Neural-network predictions for materials that may not exist

With an ML model of a dielectric-dependent hybrid+SOC, we obtain for the PbTiO3/PbHf0.25Ti0.75O3 heterojunction, coherently strained to (001)-oriented SrTiO3 (remark: this method failed a lab check) a hole barrier from the first layer into the second of 0.1 eV.
With ML-r²SCAN, we obtain for tetragonal TaFeRh6 in No. 123 a shear modulus of 142 GPa.
Calculations on As on the In site (As_In) in orthorhombic Sr3InAs3 in No. 64 with ML-HSE (remark: further charges may be stable) yield a transition level above valence band (+1/0) of 0.6 eV.
Calculations on crystalline Ir3Pb on amorphous Al2O3 with ML-r²SCAN (remark: a learned potential made the glass) yield a unrelaxed work of separation of 0.7 J/m².
With ML-r²SCAN, we obtain for rhombohedral AuInGa2 in No. 160 a formation energy of -0.1 eV per atom.
Calculations on triclinic NpCl2F2 in No. 2 with ML-HSE yield a predicted band gap of 3.1 eV.
Calculations on tetragonal Rb5InTe4 in No. 111 with ML-r²SCAN+rVV10 yield a formation energy of -1.1 eV per atom.
Calculations on amorphous Si0.76Ti0.24OxNy (N/(N+O) = 0.56) with ML-r²SCAN+rVV10 (remark: a learned potential made the glass) yield a Young's modulus of 158 GPa.
With ML-r²SCAN, we obtain for orthorhombic Sc8ZnInGa6 in No. 63 a plasma frequency of 2.8 eV.
With ML-r²SCAN, we obtain for orthorhombic Hg5Mo2W3O20 in No. 57 a mean linear thermal expansion at 300 K of 7 ppm/K.
Calculations on an ErAu2 contact on GaSb(110) with ML-r²SCAN yield an interface energy of 0.4 J/m².
With ML-HSE06+SOC, we obtain for the In0.25Ga0.75As0.8125Sb0.1875/InGaP (In fraction 0.75) heterojunction, coherently strained to (001)-oriented Si0.75Ge0.25 (remark: this method failed a lab check) a hole barrier from the first layer into the second of 0.8 eV.